Estimates, from a fitted model

Hf0.27Zr0.73Fe2 possesses an ML-estimated Vickers hardness of 16.5 GPa.